Machine-learning estimates, not calculations

Within estimated r2SCAN+rVV10, Ru(0001) bonded to B-terminated ScB2(0001) (aluminium diboride structure) (remark: this method has passed no lab check, and failed one on pairs that react) is found to have a separation work of 5.86 J/m2.
tetragonal SrNb4O6(001) with a tetragonal Ni2B(110) overlayer was studied in estimated r2SCAN+rVV10, where its ideal work of separation (W_sep) equals 1.74 J/m2.
cubic GaP(111)B with a hexagonal Ti(10-10) overlayer was studied in estimated r2SCAN+rVV10 (remark: this method failed a lab check: work of separation), where its ideal work of separation (W_sep) equals 3.62 J/m2.
hexagonal AuSn(10-11) with a monoclinic NbAs2(10-1) overlayer was studied in estimated r2SCAN+rVV10, where its ideal work of separation (W_sep) equals 1.32 J/m2.
Within estimated r2SCAN+rVV10, hexagonal Pd2Si(10-10) with a cubic LaSn3(110) overlayer is found to have an ideal work of separation (W_sep) of 2.4 J/m2.
face-centered cubic Ag(110) with a monoclinic Ta6S(001) overlayer was studied in estimated r2SCAN+rVV10, where its ideal work of separation (W_sep) equals 3.26 J/m2.
Within estimated r2SCAN+rVV10, pyrochlore Bi2Ru2O7(110) with a B2 YAg(110) overlayer is found to have an ideal work of separation (W_sep) of 4.13 J/m2.
cubic LaZn(100) with a hexagonal LaGa2(0001) overlayer was studied in estimated r2SCAN+rVV10, where its ideal work of separation (W_sep) equals 2.76 J/m2.
Within estimated r2SCAN+rVV10, wurtzite CuI(10-10) with a NaCl-type ThSe(100) overlayer (remark: this method failed a lab check: work of separation) is found to have an ideal work of separation (W_sep) of 0.48 J/m2.
orthorhombic TcP3(100) with a tetragonal Ba4Sb2O(001) overlayer was studied in estimated r2SCAN+rVV10, where its ideal work of separation (W_sep) equals 0.74 J/m2.
Within estimated r2SCAN+rVV10, tetragonal WSi2(110) with a cubic Mo3Si(111) overlayer is found to have an ideal work of separation (W_sep) of 4.29 J/m2.
Within estimated r2SCAN+rVV10, P63/mmc Co(10-10) on R-3m Bi2Se3(0001) (remark: this method failed a lab check: work of separation) is found to have an ideal work of separation (W_sep) of 1.45 J/m2.
rhombohedral KBrO3(11-20) with a monoclinic CuAl(10-1) overlayer was studied in estimated r2SCAN+rVV10 (remark: this method failed a lab check: work of separation), where its ideal work of separation (W_sep) equals 4.03 J/m2.
Within estimated r2SCAN+rVV10, rhombohedral AgScO2(01-12) with an α-Th(110) overlayer (remark: this method failed a lab check: work of separation) is found to have an ideal work of separation (W_sep) of 2.47 J/m2.
hexagonal VB2(10-12) with a face-centered cubic Ag(111) overlayer was studied in estimated r2SCAN+rVV10, where its ideal work of separation (W_sep) equals 2.44 J/m2.
orthorhombic ScAlN2(010) [wurtzite (10-10)] with an ε-Cu15Si4(110) overlayer was studied in estimated r2SCAN+rVV10 (remark: this method failed a lab check: work of separation), where its ideal work of separation (W_sep) equals 2.66 J/m2.
Within estimated r2SCAN+rVV10, rock-salt SrPo(100) with a cubic TiN(100) overlayer (remark: this method failed a lab check: work of separation) is found to have an ideal work of separation (W_sep) of 0.59 J/m2.
Within estimated r2SCAN+rVV10, tetragonal InGaSb2(100) [zincblende (110)] with a cubic TiPtSn(110) overlayer is found to have an ideal work of separation (W_sep) of 2.23 J/m2.
rhombohedral RbHoSe2(10-14) with an antifluorite Na2Te(110) overlayer was studied in estimated r2SCAN+rVV10, where its ideal work of separation (W_sep) equals 0.36 J/m2.
Re(0001) bonded to Ti-terminated PbTiO3(100) (tetragonal perovskite structure) was studied in estimated r2SCAN+rVV10 (remark: this method failed a lab check: a work of adhesion's change between two substrates), where its separation work equals 2.03 J/m2.
Cmcm CaTi2O4(021) on P42/mnm IrO2(101) was studied in estimated r2SCAN+rVV10, where its ideal work of separation (W_sep) equals 4.48 J/m2.
tetragonal RbAlF4(111) with a monoclinic As2Te3(201) overlayer was studied in estimated r2SCAN+rVV10, where its ideal work of separation (W_sep) equals 0.23 J/m2.
Within estimated r2SCAN+rVV10, tetragonal AgAlSe2(110) with a bcc Mo(100) overlayer (remark: this method failed a lab check: work of separation) is found to have an ideal work of separation (W_sep) of 2.61 J/m2.
Within estimated r2SCAN+rVV10, Ce(001) bonded to B-terminated ZrB2(0001) (aluminium diboride structure) (remark: this method has passed no lab check, and failed one on pairs that react) is found to have a separation work of 5.17 J/m2.